Machine-learning estimates, not calculations

When rhombohedral Th$_3$N$_4$(0001) covered by bcc Li(110) is calculated with surrogate r2SCAN+rVV10 (remark: this method failed a lab check: work of separation), the work of separation (WoS) is 1.31 J/m2. When tetragonal BaTiO$_3$(100) covered by hexagonal Re(10-10) is calculated with surrogate r2SCAN+rVV10 (remark: this method failed a lab check: work of separation), the work of separation (WoS) is 2.61 J/m2. When C2/m CoGe(110) on P21/m Pt6Si5(001) is calculated with surrogate r2SCAN+rVV10, the work of separation (WoS) is 3.54 J/m2. When orthorhombic In$_4$Se$_3$(010) covered by fcc Cu(110) is calculated with surrogate r2SCAN+rVV10 (remark: this method failed a lab check: work of separation), the work of separation (WoS) is 1.12 J/m2. We ran surrogate r2SCAN+rVV10 on cubic LaPd$_3$(100) covered by rhombohedral Y$_2$C(10-14) and found that its work of separation (WoS) is 3.07 J/m2. When hexagonal Pt$_2$Si$_3$(10-10) covered by hexagonal Sc$_5$Ge$_3$(10-10) is calculated with surrogate r2SCAN+rVV10, the work of separation (WoS) is 3.06 J/m2. When cubic BaO(100) covered by cubic MgAu(111) is calculated with surrogate r2SCAN+rVV10 (remark: this method failed a lab check: work of separation), the work of separation (WoS) is 1.11 J/m2. When cubic LaRu$_2$(100) covered by monoclinic Ni$_3$Sn$_4$(100) is calculated with surrogate r2SCAN+rVV10, the work of separation (WoS) is 2.99 J/m2. We ran surrogate r2SCAN+rVV10 on P4/nmm LaOBr(001) on R-3m RbYS2(0001) and found that its work of separation (WoS) is 0.2 J/m2. When antiperovskite Na$_3$OCl(110) covered by cubic SnF$_3$(100) is calculated with surrogate r2SCAN+rVV10, the work of separation (WoS) is 0.46 J/m2. When monoclinic TiS$_3$(001) covered by cementite-type Cr$_3$C(001) is calculated with surrogate r2SCAN+rVV10 (remark: this method failed a lab check: work of separation), the work of separation (WoS) is 4.74 J/m2. When hexagonal Be(10-11) covered by hexagonal WC(10-11) is calculated with surrogate r2SCAN+rVV10, the work of separation (WoS) is 4.3 J/m2. When rhombohedral MgTiO$_3$(0001) covered by antifluorite K$_2$S(111) is calculated with surrogate r2SCAN+rVV10, the work of separation (WoS) is 1.36 J/m2. When hexagonal NiAs(10-10) covered by orthorhombic Pt$_3$Ge$_2$(100) is calculated with surrogate r2SCAN+rVV10, the work of separation (WoS) is 2.17 J/m2. We ran surrogate r2SCAN+rVV10 on marcasite-type CuSe$_2$(010) covered by tetragonal SrGa$_4$(101) and found that its work of separation (WoS) is 1.66 J/m2. When kesterite Cu$_2$ZnSnS$_4$(100) covered by orthorhombic SiS$_2$(010) is calculated with surrogate r2SCAN+rVV10, the work of separation (WoS) is 0.17 J/m2. We ran surrogate r2SCAN+rVV10 on I41md TaP(001) on Pnnm PtO2(010) (remark: this method failed a lab check: work of separation) and found that its work of separation (WoS) is 5.64 J/m2. We ran surrogate r2SCAN+rVV10 on P63/mmc Re(10-10) on P63/mmc Ti3SiC2(0001) and found that its work of separation (WoS) is 5.67 J/m2. When B1 NaI(110) covered by fluorite-type DyH$_2$(110) is calculated with surrogate r2SCAN+rVV10 (remark: this method failed a lab check: work of separation), the work of separation (WoS) is 0.45 J/m2. We ran surrogate r2SCAN+rVV10 on monoclinic Ta$_2$Se$_3$(10-1) covered by tetragonal ZrS(001) and found that its work of separation (WoS) is 0.48 J/m2. We ran surrogate r2SCAN+rVV10 on cubic GaP(110) covered by trigonal PtSe$_2$(0001) (remark: this method failed a lab check: work of separation) and found that its work of separation (WoS) is 0.27 J/m2. We ran surrogate r2SCAN+rVV10 on cubic CdS(110) covered by hexagonal Nb$_3$Se$_4$(10-10) (remark: this method failed a lab check: work of separation) and found that its work of separation (WoS) is 0.89 J/m2. When hexagonal NbN(10-11) covered by tetragonal Y$_2$BiO$_2$(101) is calculated with surrogate r2SCAN+rVV10, the work of separation (WoS) is 2.44 J/m2. We ran surrogate r2SCAN+rVV10 on orthorhombic Hf$_3$AlN(010) covered by hexagonal Mg(0001) and found that its work of separation (WoS) is 2.41 J/m2. We ran surrogate r2SCAN+rVV10 on trigonal Zr$_5$Te$_6$(10-10) covered by cubic V$_3$Sb(111) and found that its work of separation (WoS) is 2.5 J/m2. When tetragonal ZnSiAs$_2$(100) covered by tetragonal FePt(001) is calculated with surrogate r2SCAN+rVV10 (remark: this method failed a lab check: work of separation), the work of separation (WoS) is 2.71 J/m2. We ran surrogate r2SCAN+rVV10 on orthorhombic BaAu$_2$P$_4$(001) covered by L10 MnPt(110) (remark: this method failed a lab check: work of separation) and found that its work of separation (WoS) is 2.24 J/m2. We ran surrogate r2SCAN+rVV10 on trigonal BaMg$_2$P$_2$(10-11) covered by rhombohedral KErTe$_2$(10-11) and found that its work of separation (WoS) is 0.59 J/m2. When tetragonal NbPd$_3$(001) covered by hexagonal La(0001) is calculated with surrogate r2SCAN+rVV10, the work of separation (WoS) is 3.04 J/m2. When tetragonal Mn$_2$Au(001) covered by hexagonal Pd$_2$Si(0001) is calculated with surrogate r2SCAN+rVV10, the work of separation (WoS) is 3.13 J/m2. When hcp Lu(10-11) covered by tetragonal FePt(101) is calculated with surrogate r2SCAN+rVV10, the work of separation (WoS) is 4 J/m2. We ran surrogate r2SCAN+rVV10 on tetragonal Ba$_2$ZrO$_4$(001) covered by cubic Pd$_{13}$Te$_3$(100) (remark: this method failed a lab check: work of separation) and found that its work of separation (WoS) is 1.11 J/m2.